Calculated results with some random noise added

Q: What does approximate HSE06 give for a vacancy–F defect pair (V_O–F_O) in HfO2 in Pca2_1?
A: The E_bind (isolated defects minus complex) for neutral pair from neutral constituents is 0.55 eV.